Properties predicted by machine learning for known or invented materials (not calculations).

When Mn5 Si3 Zr1 (No. 123) is calculated with ML-r²SCAN, the plasma frequency is 2.42 eV.

When B2 Mo2 Ta5 W2 (No. 65) is calculated with ML-r²SCAN, the plasma frequency is 4.33 eV.

When Ba6Cu5Au (Immm) is calculated with ML-r²SCAN, the plasma frequency is 4.02 eV.

We ran ML-r²SCAN on Au3 Ca21 Cu10 In2 (No. 225) and found that its plasma frequency is 2.00 eV.

When Co4 Fe3 Rh1 (No. 127) is calculated with ML-r²SCAN, the plasma frequency is 5.87 eV.

When Al6V2Co8Ir3Ru (P-3m1) is calculated with ML-r²SCAN, the plasma frequency is 2.37 eV.

We ran ML-r²SCAN on Ag1 Au1 Ba2 (No. 38) and found that its plasma frequency is 3.58 eV.

When C1 N4 Ti5 (No. 87) is calculated with ML-r²SCAN, the plasma frequency is 6.51 eV.